Estimates for ideal, clean interfaces

Compound, Method, Remark, Ideal work of separation [J/m²]
Pnma LaGaO₃(110) with a Pnnm CrB₄(001) overlayer, ML-predicted r²SCAN+rVV10, this method failed a lab check: work of separation, 1.87
Li(110) on top of monoclinic tungsten trioxide-structured WO₃(010), ML-predicted r²SCAN+rVV10, this method failed a lab check: a work of adhesion's change between two substrates, 2.69
Cmcm BaZnOS(010) with a P6₃/mmc Cd(0001) overlayer, ML-predicted r²SCAN+rVV10, this method failed a lab check: work of separation, 0.44
P6₃/mmc PtSb(101̄0) with an I4/m Ta₄N₅(100) overlayer, ML-predicted r²SCAN+rVV10, -, 1.43
P3̄m1 Ti₂O(0001) with a Fd3̄m PrPt₂(110) overlayer, ML-predicted r²SCAN+rVV10, -, 4.09
Cmc2₁ Ag₂GeS₃(100) with a Pm3̄m ThTe(110) overlayer, ML-predicted r²SCAN+rVV10, this method failed a lab check: work of separation, 1.33
Fm3̄m NdS(100) with a P6/mmm LaCu₂(101̄1) overlayer, ML-predicted r²SCAN+rVV10, -, 1.32
Pmmn Cu3Al(100) on P-6m2 NbN(10-10), ML-predicted r²SCAN+rVV10, -, 2.02
P6₃/mmc BaAgP(101̄0) with an Im3̄m Na(100) overlayer, ML-predicted r²SCAN+rVV10, this method failed a lab check: work of separation, 0.64
P63/mmc WS2(0001) on R-3c NdAlO3(10-11), ML-predicted r²SCAN+rVV10, -, 0.39
P-42m AgIn5Se8(001) on Fm-3m CrN(100), ML-predicted r²SCAN+rVV10, -, 0.79
Fm-3m Ac(111) on P63/mmc Ti2GaC(0001), ML-predicted r²SCAN+rVV10, -, 2.56